Estimates, from a fitted model

# ML-estimated bulk modulus [GPa]
Mn<sub>2</sub>Mo<sub>3</sub>Pt, 231
TiIO, 34.8
K<sub>2</sub>Sr<sub>4</sub>Si<sub>8</sub>O<sub>21</sub>, 70
Li3GaH6, 23.9
Gd<sub>3</sub>CoNi<sub>0.8</sub>Mn<sub>0.2</sub>, 53
Sm<sub>2</sub>Hf<sub>4</sub>N<sub>6</sub>C, 206
Yb<sub>3</sub>Ga<sub>6</sub>Cu<sub>4</sub>, 87
Li<sub>0.931</sub>H<sub>0.049</sub>MnO<sub>2</sub>, 110
ScBe<sub>2</sub>, 100
Ir2K3, 25.1
LiVO<sub>2</sub>(GeO<sub>3</sub>), 84
Sr<sub>2</sub>NiSi<sub>2</sub>O<sub>7</sub>, 105
K0.083Cs0.747Fe1.72Se2, 21.1
Be3Al1.98Cr0.02Si6O18, 177
ZnGeO<sub>3</sub>, 195
Fe4OBr11, 15.5
Sn<sub>0.2</sub>In<sub>0.8</sub>, 41.7
EuCuGe3, 71
I<sub>2</sub>O<sub>7</sub>, 28.2
Be0.07TeCd0.93, 43.1
LiLaTi0.05C1.95O6, 75
Nb2AsB0.17C0.83, 215
ZnKr, 22.4
PbBiS2Cl, 40.7